Approximate values from a learned model

| Compound | Space group | Functional | Predicted energy band gap [eV] |
|---|---|---|---|
| AcInS3 | I4_1/amd | ML-HSE06 with spin-orbit coupling | 2.40 |
| Sr2MnPdO6 | R-3m | ML-DFT-HSE06 | 1.71 |
| C22H30N4O2 | P-1 | ML-DFT-HSE06 | 3.75 |
| Ba2InTaO6 | P21/c | ML-DFT-HSE06 | 5.79 |